Surrogate-model predictions

At the ML-r2SCAN+rVV10 level, PrMg2(110) grown on Dy2O3(110) (remark: this method failed a lab check: work of separation) shows a work of interfacial separation of 1.7 J m-2. According to ML-r2SCAN+rVV10, Re(0001) grown on Ca4Bi2O(001) (remark: this method failed a lab check: work of separation) has a work of interfacial separation of 1.63 J m-2. According to ML-r2SCAN+rVV10, Cmcm NiB(010) on R-3m LiRhO2(10-14) (remark: this method failed a lab check: work of separation) has a work of interfacial separation of 2.7 J m-2. At the ML-r2SCAN+rVV10 level, cubic CuI(110) grown on trigonal SiO2(10-11) shows a work of interfacial separation of 0.75 J m-2. At the ML-r2SCAN+rVV10 level, ZrB12(100) grown on CdCN2(01-12) (remark: this method failed a lab check: work of separation) shows a work of interfacial separation of 1.41 J m-2. According to ML-r2SCAN+rVV10, HfC(100) grown on RuB2(001) has a work of interfacial separation of 2.54 J m-2. At the ML-r2SCAN+rVV10 level, Co2B(211) grown on Cs(110) shows a work of interfacial separation of 1 J m-2. According to ML-r2SCAN+rVV10, InGaP2(100) [zincblende (110)] grown on LiO(10-10) has a work of interfacial separation of 0.31 J m-2. At the ML-r2SCAN+rVV10 level, Pd3Te2(010) grown on LaCd(100) shows a work of interfacial separation of 3.17 J m-2. According to ML-r2SCAN+rVV10, C2/c SrSiO3(10-1) on Pnma CuSbS2(001) has a work of interfacial separation of 0.5 J m-2. According to ML-r2SCAN+rVV10, P6/mmm NbAu2(10-10) on Im-3m Na(100) has a work of interfacial separation of 1.78 J m-2. According to ML-r2SCAN+rVV10, YPt2(111) grown on RhF3(01-12) (remark: this method failed a lab check: work of separation) has a work of interfacial separation of 3.97 J m-2. According to ML-r2SCAN+rVV10, TmTl(100) grown on Ni3Sn4(20-1) has a work of interfacial separation of 2.98 J m-2. At the ML-r2SCAN+rVV10 level, the corundum-structured In2O3(11−20)–Cu(111) interface (remark: this method failed a lab check: a work of adhesion's change between two substrates) shows a work of separation (WoS) of 1.5 J m-2. According to ML-r2SCAN+rVV10, ZrSi(001) grown on NaYS2(0001) (remark: this method failed a lab check: work of separation) has a work of interfacial separation of 0.46 J m-2. According to ML-r2SCAN+rVV10, body-centered cubic W(110) grown on NiF2(110) (remark: this method failed a lab check: work of separation) has a work of interfacial separation of 1.01 J m-2.